Estimates, from a fitted model

For each compound: ML-estimated bulk modulus [GPa]; ML-estimated volume per atom [Å³]
EuMgGe3: 52 22.6
Na$_{3}$InO$_{3}$: 58 14.89
Mn$_{3}$Al$_{2}$O$_{8}$: 165 10.38
Ti$_{3}$GeSi$_{2}$: 142 15.24
MnBe$_{2}$ [Fd$\bar{3}$m]: 146 9.04
S$_{0.1}$Ir$_{0.67}$Se$_{1.9}$: 98 19.62
P4H3S2C5: 8.7 15.91
FeIn$_{2}$: 82 18.82
SrSm$_{12}$O$_{19}$: 143 15.25
Zn$_{4}$N$_{6}$O$_{19}$: 29.8 11.96
Be2SnO4: 194 9.38
Sr$_{2}$CrF$_{7}$: 63 13.71
Ba$_{4}$As$_{2.57}$P$_{0.03}$: 33.1 36.6
Na$_{6}$Mg$_{3}$Cd$_{3}$CoSe$_{10}$: 36.3 25.6
TlH$_{3}$: 19.0 14.58
Sr$_{2.7}$Ba$_{4.3}$Co$_{6}$O$_{18}$: 106 13.44